ML estimates for possibly hypothetical materials.

trigonal Te(10-10) with a cubic SiC2N4(110) overlayer
functional: ML-r2SCAN+rVV10 with HSE06 band edges
valence offset (film less substrate): -2.4 eV

orthorhombic Pr2O2(CO3) (Cmcm), (101) facet
functional: ML-r2SCAN+rVV10
remark: 4f levels left out
ionization energy: 5.9 eV

Li4NpPa3S12 (C2/m), (100) surface
functional: ML-r2SCAN+rVV10
surface energy: 0.4 J/m2

amorphous Ge21.8Mg16.9Ti2.5O45.9N13
functional: ML-DFT (r2SCAN)
remark: a learned potential made the glass
formation energy: -2.1 eV/atom